Calculated results with some random noise added

An O atom at an interstitial site beside Hf on the La site in hexagonal La2O3 (space group P-3m1) was studied in approximate HSE06 (remark: the host may rearrange around Hf_La–O_i(-3)), where its binding energy when E_F lies at the conduction band's bottom equals 0.48 eV.

Within approximate HSE06, chlorine in place of one carbon atom next to a nitrogen atom occupying a carbon site in 4H-SiC (space group P63mc) (remark: Cl_C–N_C(+4) may not be converged) is found to have a thermodynamic charge transition level (+4/+3) from the valence band of 1.39 eV.

Within approximate HSE06, the Y_Ge substitutional defect next to a single Si atom replacing Ge in α-quartz GeO2 (space group P3121) (remark: Si_Ge–Y_Ge can rearrange into a lower defect; the host may rearrange around Si_Ge–Y_Ge(+1)) is found to have a (+1/0) level measured from the valence band maximum of 0.91 eV.

A V_Zn vacancy next to interstitial H in InGaZnO4 (space group P2/m) (an ordered alloy) was studied in approximate HSE06 (remark: the host may rearrange around v_Zn–H_i(+2); a lower state of v_Zn–H_i(+2) may be missing; the host may rearrange around v_Zn–H_i(+1)), where its transition level for +2/+1 relative to the VBM equals 0.58 eV.

Within approximate HSE06, sulfur replacing an oxygen atom paired with a gallium atom at an interstitial site in β-Ga2O3 (remark: S_O–Ga_i(+7) may not be converged; S_O–Ga_i(+5) may not be converged) is found to have a transition level for +7/+5 relative to the VBM of 0.4 eV.

Within approximate HSE06, Mg at a Hf site paired with substitutional Nb on the Hf sublattice in monoclinic HfO2 is found to have a -1/-2 charge-state transition energy above the VBM of 4.6 eV.

N on O's site in Hf0.5Zr0.5O2 in hafnia's polar orthorhombic form, with Hf and Zr in alternate (001) planes was studied in approximate HSE06 (remark: the host may rearrange around N_O(+7); N_O(+7) may not be converged; the host may rearrange around N_O(+5); N_O(+5) may not be converged), where its ε(+7/+5) above the valence band maximum equals 0.54 eV.

Within approximate HSE06, Ge in place of one Zr atom beside a C_O substitution in monoclinic ZrO2 is found to have a thermodynamic charge transition level (+2/-2) from the valence band of 2.92 eV.

Within approximate HSE06, the S_C–V_C complex in the 0 charge state in C (diamond-cubic) (remark: The program warned of excitonic_instability at the lowest form or on the highest hop, so an electronic state may not be the lowest) is found to have a long-range migration barrier (in all three dimensions) of 7.7 eV.

Within approximate HSE06, C on Al's site next to a vacancy of O in α-Al2O3 (space group R-3c) (remark: C_Al–v_O(+3) may not be converged; C_Al–v_O can rearrange into a lower defect) is found to have a transition level below conduction band (+3/+1) of 5.01 eV.

Within approximate HSE06, an O vacancy beside substitutional Mg on the Al sublattice in rhombohedral LaAlO3 is found to have a +1/0 level relative to the VBM of 3.6 eV.

Within approximate HSE06, a complex of the Ti-on-Mo substitution and the O_S substitutional defect at nearest-neighbour separation in molybdenite (MoS2) (space group P63/mmc) is found to have a binding energy for O_S(0) + Ti_Mo(-1) → O_S–Ti_Mo(-1) of 0.26 eV.

O on N's site next to interstitial N in wurtzite GaN was studied in approximate HSE06, where its neutral binding energy equals 2 eV.

The nearest-neighbour configuration of the B-on-N substitution and C at a site normally held by N in bulk hexagonal BN was studied in approximate HSE06 (remark: B_N–C_N(-3) may not be converged), where its -2/-3 level relative to the VBM equals 5.6 eV.

The nearest-neighbour pair of the N-on-O substitution and substitutional Hf on the Si site in alpha-quartz SiO2 (space group P3221) was studied in approximate HSE06, where its binding energy of the 0 complex equals -0.31 eV.

Within approximate HSE06, Na on Sn's site next to Y on Sn's site in α-SnO (space group P4/nmm) is found to have a binding energy of the pair in charge state 0 of 0.78 eV.

Within approximate r2SCAN, the interstitial He atom, q = 0 in bixbyite Sc2O3 is found to have a migration barrier (in all three dimensions) of 1.09 eV.

The Hf_Al-Hf_Al pair in w-AlN was studied in approximate HSE06, where its ε(0/-1) above the valence band maximum equals 5.11 eV.

Within approximate HSE06, an oxygen atom occupying a phosphorus site paired with a hydrogen atom at an interstitial site in zinc-blende InP (remark: O_P–H_i(0) has rearranged away from the named sites) is found to have an energy lowering upon pairing, O_P(0) + H_i(+1) + e⁻ → O_P–H_i(0) of 1.65 eV.

Within approximate HSE06, the Ge_Y-N_O complex in C-type Y2O3 is found to have a +1/0 thermodynamic level (from VBM) of 2.73 eV.

Within approximate HSE06, the P_Si-V_Zr pair in zircon-type ZrSiO4 (remark: P_Si–v_Zr can rearrange into a lower defect) is found to have a transition level above valence band (-1/-3) of 1.71 eV.

Within approximate HSE06, the first-neighbour pair formed by one Mo atom in place of a host In atom and the H_i defect in bixbyite In2O3 is found to have a binding energy (Fermi level at the host's own trapped hole's level) of -0.83 eV.

Within approximate HSE06, a nearest-neighbor pair of Se on the Si site and Au on the Si site in silicon is found to have a neutral complex dissociation energy of 2.06 eV.

Within approximate HSE06, the B_Si substitutional defect paired with a single Hf atom replacing Si at nearest-neighbour distance in β-Si3N4 is found to have a ε(0/-1) referenced to the valence band edge of 1.13 eV.

Within approximate HSE06, a nearest-neighbor pair of a hydrogen atom at an interstitial site and a hydrogen interstitial in cassiterite (SnO2) is found to have a binding energy (positive if they attract) (between neutral defects) of -0.29 eV.

F occupying one O site with Y substituting for Hf as its nearest neighbour in hafnon (HfSiO4) was studied in approximate HSE06 (remark: the host may rearrange around F_O–Y_Hf(-2); the host may rearrange around F_O(-1)), where its binding energy of the pair in charge state -2 equals 0.05 eV.

N substituting for P directly beside the P vacancy in zinc-blende GaP (space group F-43m) was studied in approximate HSE06 (remark: N_P–v_P can rearrange into a lower defect; v_P can rearrange into a lower defect), where its neutral-state association energy equals -0.3 eV.

Within approximate HSE06, a nearest-neighbor pair of a H interstitial and a missing Se atom in 2H-WSe2 (space group P63/mmc) is found to have a binding energy for v_Se(-1) + H_i(+1) → v_Se–H_i(0) of 1.65 eV.

Au substituting Co and migrating via a Co vacancy in hcp Co was studied in approximate r2SCAN, where its rate-limiting migration barrier (in all three dimensions) equals 1.36 eV.

Within approximate HSE06, vacancy-assisted Al on Ga sites (with V_Ga) carrying total charge -3 in GaSb (zinc-blende) is found to have a migration energy (in all three dimensions) of 1.66 eV.

Within approximate HSE06, the nearest-neighbour pair of one La atom in place of a host Ca atom and substitutional La on the Ca site in fluorite CaF2 is found to have a binding energy for all-neutral constituents of 1.49 eV.

Within approximate HSE06, As on Ge's site next to P on Ge's site in diamond-cubic Ge (space group Fd-3m) is found to have a binding energy (positive if they attract) (Fermi level at mid-gap) of -0.35 eV.